| compound | theory | remark | work of separation [J/m²] |
|---|---|---|---|
| bilayer Li2SO3 | ML-r²SCAN+rVV10 | this method failed a lab check | 0.253 |
| two-layer CoNi<sub>2</sub>Te<sub>2</sub> | ML-r²SCAN+rVV10 | this method failed a lab check | 0.436 |
| two-layer Nb<sub>2</sub>Se<sub>3</sub> | ML-r²SCAN+rVV10 | this method failed a lab check | 0.373 |
| two-layer OFeS<sub>3</sub> | ML-r²SCAN+rVV10 | this method failed a lab check | 0.291 |
| two-layer Ta<sub>2</sub>PtSe<sub>6</sub> | ML-r²SCAN+rVV10 | this method failed a lab check | 0.343 |
| 2L-In<sub>2</sub>Te<sub>5</sub> (SG 15) | ML-r²SCAN+rVV10 | this method failed a lab check | 0.283 |
| two-layer Sn<sub>2</sub>PS<sub>2</sub> | ML-r²SCAN+rVV10 | this method failed a lab check | 0.339 |
| two-layer As<sub>2</sub>Se<sub>2</sub>S | ML-r²SCAN+rVV10 | this method failed a lab check | 0.313 |
| two-layer PdCl<sub>2</sub> | ML-r²SCAN+rVV10 | this method failed a lab check | 0.258 |
| two-layer Sn<sub>2</sub>Sb<sub>2</sub>Se<sub>5</sub> | ML-r²SCAN+rVV10 | this method failed a lab check | 0.324 |
| bilayer TaOCl2 | ML-r²SCAN+rVV10 | this method failed a lab check | 0.227 |
| bilayer TaTe2 | ML-r²SCAN+rVV10 | this method failed a lab check | 0.413 |
| two-layer AgInP<sub>2</sub>Se<sub>6</sub> | ML-r²SCAN+rVV10 | this method failed a lab check | 0.266 |
| two-layer Mg<sub>2</sub>Al<sub>2</sub>Te<sub>5</sub> | ML-r²SCAN+rVV10 | this method failed a lab check | 0.227 |
| two-layer Pd<sub>3</sub>Sn<sub>2</sub>Ge<sub>2</sub> | ML-r²SCAN+rVV10 | this method failed a lab check | 0.491 |
| two-layer FeTe | ML-r²SCAN+rVV10 | this method failed a lab check | 0.324 |
| bilayer La3Te4 | ML-r²SCAN+rVV10 | this method failed a lab check | 0.288 |
| two-layer PbBr<sub>2</sub> | ML-r²SCAN+rVV10 | this method failed a lab check | 0.200 |
| two-layer Sr(OH)<sub>2</sub> | ML-r²SCAN+rVV10 | this method failed a lab check | 0.477 |
| two-layer MoO<sub>3</sub> | ML-r²SCAN+rVV10 | this method failed a lab check | 0.381 |
| two-layer TiSe<sub>2</sub> | ML-r²SCAN+rVV10 | this method failed a lab check | 0.329 |
| two-layer CrPSe<sub>4</sub> | ML-r²SCAN+rVV10 | this method failed a lab check | 0.266 |
| bilayer PdGeTe3 | ML-r²SCAN+rVV10 | this method failed a lab check | 0.402 |